Estimated by a model fitted to DFT

Q: What does estimated HSE06 give for the complex formed by an arsenic-for-aluminum substitution and a vacancy on the aluminum sublattice (As_Al–V_Al) in alpha-alumina (space group R-3c, No. 167) (remark: shallow levels aren't counted)?
A: The (-3/-5) level relative to the valence band maximum is 6.97 eV.

Task: estimate the surrogate HSE06 result for interstitial H next to interstitial Li in monoclinic HfO2 (space group P21/c) (remark: shallow levels aren't counted).
Answer: (+2/0) level relative to the valence band maximum 3.71 eV

Task: estimate the ML-predicted HSE06 result for the complex formed by a gallium-for-carbon substitution and a hydrogen interstitial defect (Ga_C–H_i) in 3C-silicon carbide (remark: shallow levels aren't counted).
Answer: (+1/0) level relative to the valence band maximum 0.58 eV

Q: What does estimated HSE06 give for the complex formed by a beryllium-for-boron substitution and a calcium-for-boron substitution (Be_B–Ca_B) in zinc-blende boron nitride (remark: shallow levels aren't counted)?
A: The (0/-1) level's depth below the conduction band minimum is 4.54 eV.

Task: estimate the ML-predicted HSE06 result for the complex formed by an arsenic-for-silicon substitution and a rhenium-for-silicon substitution (As_Si–Re_Si) in alpha-quartz silica (space group P3221, No. 154) (remark: shallow levels aren't counted).
Answer: (0/-1) level relative to the valence band maximum 5.2 eV

Q: What does ML-r2SCAN give for migration of the Y_Ti–V_Ti pair in anatase titanium dioxide (-5 charge state)?
A: The migration barrier is 2.25 eV.

Task: estimate the ML-predicted HSE06 result for the complex formed by an aluminum-for-gallium substitution and a chlorine interstitial defect (Al_Ga–Cl_i) in zinc-blende gallium arsenide (space group F-43m, No. 216).
Answer: complex binding energy for Al_Ga^0 + Cl_i^+1 ⇌ (Al_Ga–Cl_i)^+1 (positive means attraction) 0.28 eV

Q: What does ML-HSE06 give for the complex formed by a sodium-for-copper substitution and a cobalt interstitial defect (Na_Cu–Co_i) in cuprite cuprous oxide (remark: shallow levels aren't counted)?
A: The (0/-1) level relative to the valence band maximum is 1.97 eV.